Estimates, from a fitted model

Columns: ML-estimated fundamental gap [electron-volts]; ML-estimated characteristic Debye temperature [kelvin]; ML-estimated formation energy [eV/at.]; ML-estimated fusion temperature [K]; ML-estimated thermal conductivity λ [W/(cm K)]
Ge0.32Ca0.68Se (Fm-3m, No. 225) 1.96 273 -1.54 1500 0.0132
barium strontium manganese arsenide Ba0.8Sr0.2Mn2As2 0.75 248 -0.82 1700 0.0206
CaLa2Se0.1S3.9 2.71 289 -2.45 1900 0.0137
cobalt nickel oxide Co2.83Ni0.17O4 1.41 517 -1.34 1800 0.089
potassium cesium tin chloride K1.88Cs0.12SnCl6 4.26 168 -1.72 790 0.0094
thallium indium telluride TlIn3Te5 1.08 143 -0.40 880 0.00465
Cd1 H4 O5 Se2 4.21 253 -0.91 630 0.0113
Ca1 K2 O6 Se2 (R-3m, No. 166) 5.23 318 -1.90 1100 0.0175
AgCu0.92Ni0.08SF 1.24 204 -0.77 870 0.0064
lanthanum scandium copper oxide La2Sc2CuO7 2.44 457 -3.37 2200 0.0322
Na0.9FeSi2Ag0.1S6 1.80 282 -0.90 1100 0.0175
Ge0.43Sn0.57O2 3.95 611 -1.98 1800 0.390
Cs2 Se4 Te1 1.56 132 -0.72 720 0.00455
Ag2CdSn0.48Ge0.52S4 (I-4, No. 82) 2.01 215 -0.43 1100 0.0063
ytterbium bismuth vanadium sulfide YbBiV2S8 0.68 234 -0.95 1300 0.0124
K2Cd3Ge2S7.76Se0.24 2.87 214 -0.87 1100 0.0092